junction between InxGa1−xP (x = 0.4375) and AlxGa1−xAs (x = 0.6875), (001) orientation, at the in-plane lattice constant of GaP0.5625Sb0.4375 by ML-HSE06+SOC (remark: this method failed a lab check) → Ec(Al0.6875Ga0.3125As) - Ec(In0.4375Ga0.5625P) 0.14 eV
NiAl(110) on MgCO3(10−14) (calcite structure) by ML-r2SCAN+rVV10 (remark: this method failed a lab check) → work of separation W_sep 0.41 J m-2